Estimated by a model fitted to DFT

| compound | symmetry | case | theory | remark | result |
|---|---|---|---|---|---|
| 4H-silicon carbide | - | C_i–Zn_C pair | ML-HSE | shallow levels aren't counted | transition level ε(1+/2+) measured from the VBM 1.04 eV |
| HfO2 | Pca21 | B on Hf's site next to Se on O's site | surrogate HSE | shallow levels aren't counted | transition level ε(3-/1-) measured from the VBM 5.56 eV |